Compound	Space group	Case	Functional	Remark	Result
La3CoSi5	Cmcm	-	ML-DFT (r2SCAN)	without LO-TO splitting	top zone-centre optical mode 392 1/cm
film of triclinic CaGe2O5(010) on monoclinic Nb2O5(001)	-	-	ML-r2SCAN+rVV10 with HSE06 band edges	-	valence-band edge of CaGe2O5 above that of Nb2O5 -0.19 eV
full-Heusler Co2MnAl	-	(110) surface plane	ML-DFT (r2SCAN)	-	electron work function 4.69 eV
ThZrAlGe2Ir4	Pnma	(100) surface plane	ML-DFT (r2SCAN)	-	surface formation energy 1.74 J/m2
Cu3CaHf4O12	Pm	-	ML-DFT (r2SCAN)	-	static dielectric constant 27.5
Ga17Ge24Si4Se55 glass (at.%)	-	-	ML-r2SCAN+D3	a learned potential made the glass	formation energy -0.33 eV/atom
GeSi7C8	P3m1	-	ML-hybrid DFT (HSE06)	-	predicted VBM–CBM gap 2.86 eV
1L-InSe in contact with Cd(0001)	-	-	ML-r2SCAN+rVV10	-	work of separation without relaxation 0.37 J/m2
Ca3Cd8Te6S5	R-3m	-	ML-DFT (r2SCAN)	without LO-TO splitting	top zone-centre optical mode 299 1/cm
tin	Fd-3m	dilute Ga solute	ML-DFT (r2SCAN)	-	ΔH_sol (elemental solute reference) 0.20 eV
cadmium metaphosphate	P212121	(001) surface plane, from the bulk band edges	ML-hybrid DFT (HSE06)	-	IP 10.35 eV
GaN–amorphous GeO2 interface	-	-	ML-r2SCAN with hybrid band edges	a learned potential made the glass; this method failed a lab check	conduction-edge offset (GeO2 minus GaN) 0.94 eV